Please note that all values here are machine-learned estimates of the indicated method's results, not actual calculations or measurements. Some random noise has been added.

With ML-predicted HSE06, the neutral-pair binding energy (positive when the pair is more stable than its separate neutral parts) for the Zr_i defect and the Cr_i defect on neighbouring sites in fluorite CeO2 is 0.8 eV.
The ML-predicted HSE06 value of the neutral-pair binding energy for a pair of adjacent defects in monoclinic ZrO2 comprising one Ca atom in place of a host Zr atom and the C_O substitutional defect is about 2.1 eV.
System: an overlayer of Pd(001) on O-ended delafossite-type PtCoO2(0001) with N impurities at 1.2e15 cm⁻² at the buried interface (remark: this method has passed no lab check, and failed one on pairs that react); functional: ML-predicted r2SCAN+rVV10; relaxed work of separation: 0.3 J/m2.
The ML-predicted HSE06 functional places the pair binding energy (neutral charge states, negative if unbound) for a pair of adjacent defects in LaAlO3 (R-3c) comprising Re occupying one Al site and P at a site normally held by O at 2.2 eV.
